Machine-learning estimates, not calculations

| Crystal | Functional | Remark | Work of separation [J/m²] |
|---|---|---|---|
| Pm-3m Ni3Si(100) on R-3c ZnCO3(10-14) | ML-r²SCAN+rVV10 | this method failed a lab check: work of separation | 0.93 |
| trigonal BaZnO₂(011̄2)/ReO3-type UO₃(100) interface | ML-r²SCAN+rVV10 | - | 1.72 |
| P6/mmm NdGa2(0001) on Pm-3m PrCd(111) | ML-r²SCAN+rVV10 | - | 2.29 |
| hexagonal Zr(101̄0)/t-ZrO₂(001) interface | ML-r²SCAN+rVV10 | this method failed a lab check: work of separation | 2.55 |
| tetragonal WSi₂(110)/face-centered cubic Ac(111) interface | ML-r²SCAN+rVV10 | - | 2.75 |
| orthorhombic LaAsTe(001)/enargite-type Cu₃PSe₄(010) interface | ML-r²SCAN+rVV10 | - | 0.64 |
| orthorhombic CaSO₄(100)/rhombohedral Ge₄As₂Te₇(0001) interface | ML-r²SCAN+rVV10 | - | 0.24 |
| pyrochlore Bi₂Ir₂O₇(100)/tetragonal In₂S₃(001) interface | ML-r²SCAN+rVV10 | this method failed a lab check: work of separation | 0.86 |
| P4/mmm MnPt(101) on P21/m Nb2Se3(10-1) | ML-r²SCAN+rVV10 | - | 1.19 |
| cubic perovskite KTaO₃(110)/cubic GaP(100) interface | ML-r²SCAN+rVV10 | - | 0.76 |
| monoclinic Pt₃Si(110)/cubic ScPt(111) interface | ML-r²SCAN+rVV10 | - | 3.24 |
| P6/mmm NbAu2(11-20) on Pm-3m PrCd(110) | ML-r²SCAN+rVV10 | - | 2.93 |
| trigonal CaCd₂As₂(0001)/trigonal CaCd₂P₂(101̄1) interface | ML-r²SCAN+rVV10 | - | 0.93 |
| Pm-3m TbHg(111) on P-3m1 Ti2O(0001) | ML-r²SCAN+rVV10 | - | 3.14 |
| full-Heusler Co₂MnSn(100)/tetragonal CoGa₃(001) interface | ML-r²SCAN+rVV10 | - | 4.03 |
| fcc Cu(111)/cubic CaS(100) interface | ML-r²SCAN+rVV10 | this method failed a lab check: work of separation | 0.89 |
| interface between Re(0001) and rutile-type GeO₂(100) | ML-r²SCAN+rVV10 | this method failed a lab check: a work of adhesion's change between two substrates | 1.71 |
| MAX-phase Zr₂InN(0001)/monoclinic BiO₂(100) interface | ML-r²SCAN+rVV10 | this method failed a lab check: work of separation | 7.32 |
| hexagonal NbN(101̄1)/hexagonal Hf(0001) interface | ML-r²SCAN+rVV10 | - | 4.12 |
| interface between Cu(001) and Li₂O(111) | ML-r²SCAN+rVV10 | this method failed a lab check: a work of adhesion's change between two substrates | 0.66 |
| hexagonal BaAg₅(101̄0)/tetragonal MgF₂(110) interface | ML-r²SCAN+rVV10 | this method failed a lab check: work of separation | 0.61 |
| P-31c Ti3O(10-10) on Pnma Fe3C(110) | ML-r²SCAN+rVV10 | - | 3.52 |
| α-Ti₃AlC₂(0001)/tetragonal CuGaSe₂(110) interface | ML-r²SCAN+rVV10 | this method failed a lab check: work of separation | 2.95 |
| hexagonal YGa₂(0001)/rhombohedral LiPb(112̄0) interface | ML-r²SCAN+rVV10 | - | 1.74 |